Th$_{2}$Ce$_{2}$SrRaBa$_{2}$As$_{8}$ in C2/c by ML-r2SCAN + SOC => valence spin splitting 0.00 meV
C$_{17}$H$_{14}$ClFP$_{2}$O in P$\bar{1}$ by ML-r2SCAN + SOC => valence spin splitting 0.00 meV
SnY$_{2}$Se$_{4}$ in Fd$\bar{3}$m by ML-r2SCAN + SOC => valence spin splitting 0.00 meV
BiMg$_{2}$K$_{2}$Sb in I$\bar{4}$ by ML-r2SCAN + SOC => valence spin splitting 0.05 meV
C$_{12}$Mg$_{10}$B$_{2}$N$_{2}$O$_{2}$ in P2$_{1}$/c by ML-r2SCAN + SOC => valence spin splitting 0.00 meV
HfInTlS$_{3}$ in P2$_{1}$/m by ML-r2SCAN + SOC => valence spin splitting 0.00 meV
BeGeAs$_{2}$ in Pca2$_{1}$ by ML-r2SCAN + SOC => valence spin splitting 0.12 meV
Pb$_{2}$Bi$_{2}$SnBa$_{2}$Cs$_{2}$ in Pnma by ML-r2SCAN + SOC => valence spin splitting 0.00 meV
CsHSnO3 in P-1 by ML-r2SCAN + SOC => valence spin splitting 0.00 meV
BiSrO$_{2}$Br in P2$_{1}$ by ML-r2SCAN + SOC => valence spin splitting 14.29 meV
FrAcS$_{2}$O$_{8}$ in P2$_{1}$/m by ML-r2SCAN + SOC => valence spin splitting 0.00 meV
Cs10Se4S in I4/m by ML-r2SCAN + SOC => valence spin splitting 0.00 meV
Cr$_{2}$MgAcHClF$_{13}$ in C222$_{1}$ by ML-r2SCAN + SOC => valence spin splitting 0.57 meV
SrAgCsBr$_{4}$ in P2$_{1}$/m by ML-r2SCAN + SOC => valence spin splitting 0.00 meV
C$_{9}$H$_{13}$Si in P$\bar{1}$ by ML-r2SCAN + SOC => valence spin splitting 0.00 meV
Na$_{2}$KP$_{3}$ in C2/c by ML-r2SCAN + SOC => valence spin splitting 0.00 meV